At the ML-r²SCAN+rVV10 level, I41/a BaWO4(001) on P63/mmc La(0001) (remark: this method failed a lab check) shows a separation work of 1.47 J m-2.
At the ML-r²SCAN+rVV10 level, cubic TiC (100) deposited on tetragonal CuGaSe2 (110) (remark: this method failed a lab check) shows a separation work of 0.83 J m-2.
At the ML-r²SCAN+rVV10 level, cubic CaF2 (110) deposited on orthorhombic LaInO3 (110) (remark: this method failed a lab check) shows a separation work of 1.19 J m-2.
According to ML-r²SCAN+rVV10, cubic RuAl (110) deposited on cubic Gd2Ti2O7 (100) (remark: this method failed a lab check) has a separation work of 1.15 J m-2.